Machine-learning estimates, not calculations

crystal  method  remark  work of separation [J/m^2]
Bi(0001) on a BeAl2O4(101) (olivine structure) substrate  ML-r2SCAN+rVV10  this method failed a lab check: a work of adhesion's change between two substrates  0.46
HoS(100) [Fm-3m]/RbBr(100) [Fm-3m] interface  ML-r2SCAN+rVV10  this method failed a lab check: work of separation  0.39
Ag(100) [Fm-3m]/ThIr5(11-21) [P6/mmm] interface  ML-r2SCAN+rVV10  -  2.75
Mo3B2(110) [P4/mbm]/InF3(10-14) [R-3c] interface  ML-r2SCAN+rVV10  this method failed a lab check: work of separation  2.16
P-6m2 WC(10-11) on Fm-3m NaCl(110)  ML-r2SCAN+rVV10  this method failed a lab check: work of separation  0.73
LaRu2(111) [Fd-3m]/PdSb2(111) [Pa-3] interface  ML-r2SCAN+rVV10  -  2.75
Pd(111) on a NbB(111) (CrB structure) substrate  ML-r2SCAN+rVV10  this method has passed no lab check, and failed one on pairs that react  4.5
HfGe2(001) [Cmcm]/Hf3Te2(001) [I4/mmm] interface  ML-r2SCAN+rVV10  -  0.68
CaAl4O7(100) [C2/c]/NbBO4(110) [I4_1/amd] interface  ML-r2SCAN+rVV10  -  1.17
LiF(100) [Fm-3m]/Cu2CdGeTe4(001) [I-42m] interface  ML-r2SCAN+rVV10  -  0.24
Bi2Ru2O7(111) [Fd-3m]/CaAgAs(10-10) [P-62m] interface  ML-r2SCAN+rVV10  this method failed a lab check: work of separation  1.78
Pm-3m TmIn3(111) on P63/mmc Ru(0001)  ML-r2SCAN+rVV10  -  3.27